Rough figures, taken from calculations and perturbed at random

At the approximate HSE level, an Al atom occupying a Si lattice site adjacent to a Si-on-C antisite in 4H-silicon carbide shows a donor level (0/+1) below Ec of 1.86 eV. At the approximate HSE level, a Lu atom occupying a Hf lattice site adjacent to an Y atom occupying a Hf lattice site in monoclinic hafnia [P21/c, No. 14] (remark: the host may rearrange around Lu_Hf–Y_Hf(+2); the host may rearrange around Lu_Hf–Y_Hf(+1)) shows a double donor level (+1/+2) below Ec of 5.51 eV. According to approximate HSE, a C atom occupying an Al lattice site adjacent to a Si atom occupying an Al lattice site in alpha-aluminum oxide [R-3c, No. 167] has a triple donor level (+2/+3) below Ec of 8.38 eV. At the approximate HSE level, a substitutional As dopant adjacent to F at an interstitial site in silicon-I shows a transition level (0/+2) below Ec of 0.97 eV. At the approximate HSE level, a Na atom occupying a Zn lattice site adjacent to a S atom occupying an O lattice site in wurtzite zinc(II) oxide [P63mc, No. 186] (remark: Na_Zn–S_O(+5) can rearrange into a lower defect; the host may rearrange around Na_Zn–S_O(+5); Na_Zn–S_O(+5) may not be converged) shows a transition level (+3/+5) below Ec of 1.6 eV. According to approximate HSE, a Zn atom occupying a Ga lattice site adjacent to a Ga self-interstitial in monoclinic gallium(III) oxide (remark: at or just beyond a band edge in HSE06) has a transition level (0/+2) below Ec of 0.01 eV. At the approximate HSE level, a Nb atom occupying a Ti lattice site adjacent to a Ti vacancy defect in anatase (titania) (remark: the host may rearrange around Nb_Ti–v_Ti(+1)) shows a transition level (−3/+1) below Ec of 1.81 eV. According to approximate HSE, a S atom occupying a N lattice site adjacent to a N vacancy defect in wurtzite gallium(III) nitride [P63mc, No. 186] has a donor level (0/+1) below Ec of 0.64 eV. According to approximate HSE, a Sr atom occupying a La lattice site adjacent to a La vacancy defect in rhombohedral LAO (remark: Sr_La–v_La(0) has rearranged away from the named sites; the host may rearrange around Sr_La–v_La(0); Sr_La–v_La(-2) has rearranged away from the named sites; the host may rearrange around Sr_La–v_La(-2)) has a transition level (−2/0) below Ec of 4.21 eV. At the approximate HSE level, a F atom occupying a S lattice site adjacent to a W atom occupying a Mo lattice site in 2H-molybdenum disulphide shows a donor level (0/+1) below Ec of 0.72 eV. At the approximate HSE level, a Si vacancy defect adjacent to H at an interstitial site in β-silicon nitride (remark: the host may rearrange around v_Si–H_i(+1); the host may rearrange around v_Si–H_i(0)) shows a donor level (0/+1) below Ec of 5.8 eV. At the approximate HSE level, a substitutional Mg dopant adjacent to a substitutional Sn dopant in diamond (carbon) shows an acceptor level (−1/0) below Ec of 0.81 eV.